Formula & Space group & Functional & Estimated band gap [eV] \\
\hline
Rb2NbF8 & C2/m & ML-r2SCAN+rVV10 & 2.86 \\
CoIn$_2$Al$_6$ & P$\bar{3}$ & ML-r²SCAN & 0.00 \\
Mn$_8$Pt$_7$Be & I4/mmm & ML-r²SCAN & 0.00 \\
Zr3Ru2Au & P4/mmm & ML-r²SCAN & 0.00 \\
Mg$_8$Ge$_2$Pt & C2/c & ML-r²SCAN & 0.00 \\
Na$_2$La$_3$Ag$_2$Pt$_3$ & C2/m & ML-r²SCAN & 0.00 \\
C11H9ClN4O4 & P-1 & ML-r2SCAN+rVV10 & 2.13 \\
W2CAs5 & P3 & ML-r²SCAN & 0.00 \\